Machine-learning estimates, not calculations

HfZrO4 (Pc), Sb on Hf's site next to a vacancy of O, an ordered alloy
functional: ML-predicted HSE06
association energy (energy cost of separating the pair) for Fermi level at the host's own trapped hole's level: 0.09 eV

o-HfO₂ (Pca2₁, #29), defect pair of a selenium substitutional on oxygen and an iodine substitutional on oxygen (Se_O–I_O)
functional: ML-HSE06
association energy (energy cost of separating the pair) for I_O¹⁻ + Se_O⁰ -> (I_O-Se_O)¹⁻: 0.68 eV

4H-silicon carbide (P6<sub>3</sub>mc, hexagonal), Si-on-C antisite neighboring Mn substituting for C
functional: ML-estimated HSE06
association energy (energy cost of separating the pair) for Mn_C¹⁺ + Si_C⁰ -> (Mn_C-Si_C)¹⁺: 0.34 eV